Estimated by a model fitted to DFT

estimated HSE06 predicts that substitutional Cl on the O site directly beside Ti substituting for Ge in quartz-type GeO2 has a complex binding energy with E_F at the conduction band's bottom of 0.25 eV. estimated HSE06 predicts that Cl on N's site next to Cl on N's site in wurtzite GaN (P63mc) has a binding energy (positive if they attract) (Cl_N(+2) + Cl_N(+2) → Cl_N–Cl_N(+4)) of -1.54 eV. surrogate HSE06 predicts that Cu at a site normally held by Ga in the first coordination shell of one Ni atom in an interstitial position in zinc-blende GaAs has a complex binding energy for total charge 0 of 1.19 eV. ML-estimated HSE06 gives a nearest-neighbor pair of iron substituting for boron and substitutional calcium on the boron sublattice in h-BN (P63/mmc) a charge-neutral pair binding energy of 1.14 eV. surrogate HSE06 predicts that the first-neighbour pair formed by an extra H atom between lattice sites and C at a site normally held by Zr in monoclinic ZrO2 has a binding energy with the Fermi level at the host's own trapped hole's level of 0.66 eV. ML-predicted HSE06 predicts that substitutional Cl on the O sublattice beside Cl in place of one O atom in rutile SnO2 has a binding energy for E_F pinned at the conduction band's bottom of -0.12 eV. estimated HSE06 predicts that the Ti_Ga-Cu_i complex in β-Ga2O3 has a defect-pair binding energy for Ti_Ga(+1) + Cu_i(+1) → Ti_Ga–Cu_i(+2) of -0.27 eV. ML-estimated HSE06 gives the Fe_i-Mn_i pair in 4H-SiC a binding energy (positive if they attract) (Fe_i(+1) + Mn_i(+1) → Fe_i–Mn_i(+2)) of 0.32 eV. estimated HSE06 predicts that a Cl_N substitution next to substitutional strontium on the silicon sublattice in orthorhombic Si2N2O has a binding energy associated with Cl_N(-2) + Sr_Si(-2) → Cl_N–Sr_Si(-4) of -0.64 eV. ML-estimated HSE06 gives a single Pt atom replacing Si immediately neighbouring the Sc-on-Si substitution in silicon an energy lowering upon pairing, Pt_Si(+1) + Sc_Si(-1) → Pt_Si–Sc_Si(0) of 1.21 eV. ML-estimated HSE06 predicts that the Cr_i-Ni_i pair in cubic AlAs has a binding energy in the neutral charge state of 0.4 eV. ML-HSE06 gives As at a Si site next to Sr on the Si site in alpha-quartz SiO2 (P3221) a stabilization energy of the pair in As_Si(+1) + Sr_Si(-2) → As_Si–Sr_Si(-1) of 2.54 eV. estimated HSE06 gives interstitial Cu adjacent to the In monovacancy in zinc-blende InP (F-43m) a binding energy when E_F lies at mid-gap of 1.53 eV. ML-HSE06 predicts that a complex of O at a N site and Te at a N site in wurtzite AlN (P63mc) has a binding energy evaluated at mid-gap of -0.27 eV. ML-estimated HSE06 predicts that the O_S-Sn_Mo complex in 2H-MoS2 has a neutral-state association energy of 0.25 eV. ML-estimated HSE06 gives Si at a site normally held by In directly beside the Li_In substitutional defect in InGaZnO4 (P2/m) (an ordered alloy) a binding energy of the complex formed via Li_In(-1) + Si_In(+1) → Li_In–Si_In(0) of 0.8 eV. ML-predicted HSE06 gives interstitial C next to interstitial F in monoclinic HfO2 (P21/c) a binding energy (positive if they attract) (C_i(-2) + F_i(-1) → C_i–F_i(-3)) of 0.11 eV. ML-HSE06 gives B replacing a Be atom paired with substitutional W on the Be sublattice in wurtzite BeO (P63mc) a Fermi-level-dependent binding energy at the conduction band's bottom of -1.35 eV. ML-HSE06 predicts that the 1NN complex of Cl at a site normally held by P with Zn occupying one Ga site in zinc-blende GaP (F-43m) has an energy gain upon Cl_P(0) + Zn_Ga(-1) → Cl_P–Zn_Ga(-1) of 0.43 eV. ML-estimated HSE06 predicts that cadmium in place of one silicon atom beside an As_N substitution in beta-Si3N4 (P63/m) has a neutral binding energy of 3.02 eV. estimated HSE06 gives Si on Ga's site next to W on In's site in CuAu-I ordered InGaAs2 (P-4m2) (an ordered alloy) a complex binding energy for total charge +2 of -0.24 eV. ML-predicted HSE06 gives a complex of Cl occupying one C site and a single Mn atom replacing C at nearest-neighbour separation in diamond (C) a binding energy for E_F pinned at the valence band's top of -1.23 eV. ML-estimated HSE06 predicts that Cu at an interstitial site adjacent to La on the Zr sublattice in HfZrO4 (Pc) (an ordered alloy) has a binding energy (positive if they attract) (Fermi level at the host's own trapped hole's level) of -0.03 eV. ML-predicted HSE06 gives an interstitial Ni atom paired with the F interstitial at nearest-neighbour distance in germanium an equilibrium binding energy at the valence band's top of 0.21 eV. estimated HSE06 gives Ga in place of one Al atom paired with a Mo atom occupying an Al site in alpha-Al2O3 (R-3c) a binding energy (positive if they attract) (Ga_Al(0) + Mo_Al(+3) → Ga_Al–Mo_Al(+3)) of -0.01 eV. estimated HSE06 predicts that Ga on Ti's site next to interstitial Ni in rutile TiO2 has a charge-conserving binding energy for Ga_Ti(-1) + Ni_i(+2) → Ga_Ti–Ni_i(+1) of 0.34 eV. ML-HSE06 predicts that the nearest-neighbour configuration of P at a site normally held by Zn and Hf substituting for Zn in wurtzite ZnO (P63mc) has a binding energy (positive if they attract) (Hf_Zn(+2) + P_Zn(+1) → Hf_Zn–P_Zn(+3)) of -0.62 eV. estimated HSE06 gives Si in place of one Ca atom next to Si replacing a Ca atom in CaF2 (Fm-3m) an association energy for Si_Ca(0) + Si_Ca(+2) → Si_Ca–Si_Ca(+2) of 1.95 eV. ML-predicted HSE06 gives interstitial H next to interstitial K in hafnon (HfSiO4) an energy gain upon H_i(-1) + K_i(+1) → H_i–K_i(0) of 0.87 eV. ML-HSE06 predicts that one P atom in place of a host Ge atom directly beside one B atom in place of a host Si atom in SiGe, ordered as zinc blende (the real alloy is random) has a binding energy (positive if they attract) (B_Si(-1) + P_Ge(+1) → B_Si–P_Ge(0)) of 0.3 eV. estimated HSE06 gives Ga on Al's site next to Ti on Al's site in rhombohedral LaAlO3 a binding energy of the 0 complex of 0.03 eV. ML-estimated HSE06 gives a nearest-neighbor pair of a Hf atom occupying a Sn site and substitutional F on the O sublattice in α-SnO a binding energy (positive if they attract) (Fermi level at mid-gap) of 0 eV.